Machine-learning estimates, not calculations

At the surrogate r2SCAN+rVV10 level, Fm-3m Al(111) on P42/mnm CrO2(110) shows an ideal work of separation (W_sep) of 2.7 J/m2. According to surrogate r2SCAN+rVV10, Co(0001) bonded to TaSi2(10−11) (remark: this method has passed no lab check, and failed one on pairs that react) has a separation work of 3.9 J/m2. At the surrogate r2SCAN+rVV10 level, Im-3m Nb(111)/Fm-3m Cu(111) shows an ideal work of separation (W_sep) of 3.4 J/m2. According to surrogate r2SCAN+rVV10, P3121 GaPO4(0001)/R-3 NiTiO3(0001) has an ideal work of separation (W_sep) of 2.5 J/m2. According to surrogate r2SCAN+rVV10, Fm-3m Pb(110)/Fm-3m Co(110) has an ideal work of separation (W_sep) of 2.6 J/m2. At the surrogate r2SCAN+rVV10 level, P63/mmc Be(0001) on Fd-3m ZnGa2O4(111) (remark: this method failed a lab check: work of separation) shows an ideal work of separation (W_sep) of 2.5 J/m2. According to surrogate r2SCAN+rVV10, Pm-3m CoGa(111)/P213 RhSi(100) has an ideal work of separation (W_sep) of 3.9 J/m2. At the surrogate r2SCAN+rVV10 level, I4/mmm La2BiO2(101)/P63/mmc Nb2GaC(0001) shows an ideal work of separation (W_sep) of 2.4 J/m2.